Learned estimates of DFT results for real and hypothetical materials

[ML-r²SCAN] YCo2B2 (Fddd): B_0 = 190 GPa
[ML-r²SCAN] monoclinic Au7 Ca28 Rb1 Sb21 Sn1 (No. 14): B_0 = 42 GPa
[ML-r²SCAN] RbLa2 (Pmmm): B_0 = 13 GPa
[ML-r²SCAN+U] orthorhombic Cr1 Fe2 Ga1 O6 (No. 33): B_0 = 195 GPa
[ML-r²SCAN] orthorhombic Bi2 Ca3 Nb2 O12 Sr1 (No. 36): B_0 = 72 GPa
[ML-r²SCAN] cubic Al1 Hf3 Mn8 (No. 229): B_0 = 80 GPa
[ML-r²SCAN] tetragonal Mg1 Mo1 Zr2 (No. 123): B_0 = 93 GPa
[ML-r²SCAN] tetragonal Be1 N4 Sn2 Zn1 (No. 82): B_0 = 160 GPa
[ML-r²SCAN+rVV10] Ca2AgI7 (P-1): B_0 = 14 GPa
[ML-PBEsol] cubic Mg1 Si1 V2 (No. 225): B_0 = 130 GPa
[ML-r²SCAN] trigonal At2 Gd2 Sn1 (No. 164): B_0 = 19 GPa
[ML-r²SCAN+rVV10] hexagonal arsenic trisulfide (As2S3) (No. 185): B_0 = 17 GPa
[ML-r²SCAN+rVV10] orthorhombic As2 Cu1 Yb1 (No. 40): B_0 = 82 GPa
[ML-r²SCAN+rVV10] rhombohedral Na2 Sn2 Te3 (No. 166): B_0 = 34 GPa
[ML-r²SCAN] tetragonal Ge1 Pd1 Sn2 Sr1 (No. 107): B_0 = 67 GPa
[ML-r²SCAN] rhombohedral Fe1 Ir2 Zn1 (No. 160): B_0 = 243 GPa
[ML-r²SCAN+U+rVV10] cubic K2 O6 Pu1 Y1 (No. 225): B_0 = 118 GPa
[ML-r²SCAN] monoclinic Ag1 Ga1 La1 O6 Ta1 (No. 4): B_0 = 184 GPa
[ML-r²SCAN+U] monoclinic Ba9 Ca3 Cu4 O24 (No. 9): B_0 = 81 GPa
[ML-r²SCAN] trigonal Be8 Co2 Mg1 P1 (No. 156): B_0 = 146 GPa
[ML-PBEsol] Sr3Y2Th3N7 (Cm): B_0 = 111 GPa
[ML-r²SCAN] Nb2W2Mo3 (Pmn21): B_0 = 260 GPa
[ML-r²SCAN+rVV10] orthorhombic Gd3 O1 Sn1 (No. 63): B_0 = 80 GPa
[ML-r²SCAN+rVV10] orthorhombic B1 Ga1 Ir6 Mo1 (No. 63): B_0 = 328 GPa